the interface between CuPd(110) and B-ended aluminium diboride-type HfB2(0001) was studied in ML-r²SCAN+rVV10 (remark: this method failed a lab check), where its work of separation (WoS) equals 4.3 J/m^2. Within ML-r²SCAN+rVV10, the interface between Pd(001) and Co-ended FeSi-type CoSi(111) (remark: this method failed a lab check) is found to have a work of separation (WoS) of 4.0 J/m^2. Within ML-r²SCAN+rVV10, Zn(0001) on GeO2(100) (rutile structure) (remark: this method failed a lab check) is found to have a work of separation (WoS) of 0.4 J/m^2. Pt3Sn(111) on AlF3(11−20) (rhombohedral trifluoride structure) was studied in ML-r²SCAN+rVV10 (remark: this method failed a lab check), where its work of separation (WoS) equals 0.3 J/m^2. the interface between Co(0001) and molybdenum disilicide-type MoSi2(101) was studied in ML-r²SCAN+rVV10 (remark: this method failed a lab check), where its work of separation (WoS) equals 4.1 J/m^2. Al(001) on BaF2(111) (fluorite structure) was studied in ML-r²SCAN+rVV10 (remark: this method failed a lab check), where its work of separation (WoS) equals 0.5 J/m^2. the interface between Sr(111) and Ga2O3(100) (β-gallia type) was studied in ML-r²SCAN+rVV10 (remark: this method failed a lab check), where its work of separation (WoS) equals 1.3 J/m^2. Within ML-r²SCAN+rVV10, the interface between Sb(0001) and Al-ended 211 MAX-type Ta2AlC(0001) (remark: this method failed a lab check) is found to have a work of separation (WoS) of 1.0 J/m^2. Hf(0001) on Ti-ended Ti2SC(0001) (211 MAX structure) was studied in ML-r²SCAN+rVV10 (remark: this method failed a lab check), where its work of separation (WoS) equals 4.1 J/m^2. Within ML-r²SCAN+rVV10, the interface between Al(111) and CrB-type NbB(010) (remark: this method failed a lab check) is found to have a work of separation (WoS) of 3.8 J/m^2. Within ML-r²SCAN+rVV10, the interface between Au(111) and C-ended antiperovskite-type Ti3AlC(111) (remark: this method failed a lab check) is found to have a work of separation (WoS) of 3.1 J/m^2. the interface between AgMg(110) and delafossite-type PdCoO2(01−12) was studied in ML-r²SCAN+rVV10 (remark: this method failed a lab check), where its work of separation (WoS) equals 2.3 J/m^2. the interface between In(101) and litharge-type PbO(001) was studied in ML-r²SCAN+rVV10 (remark: this method failed a lab check), where its work of separation (WoS) equals 0.4 J/m^2. Within ML-r²SCAN+rVV10, the interface between La(001) and orthorhombic perovskite-type LaScO3(010) (remark: this method failed a lab check) is found to have a work of separation (WoS) of 2.2 J/m^2. the interface between W(110) and andalusite-type Al2SiO5(001) was studied in ML-r²SCAN+rVV10 (remark: this method failed a lab check), where its work of separation (WoS) equals 1.3 J/m^2. the interface between Mg(0001) and zircon-type YVO4(100) was studied in ML-r²SCAN+rVV10 (remark: this method failed a lab check), where its work of separation (WoS) equals 0.9 J/m^2.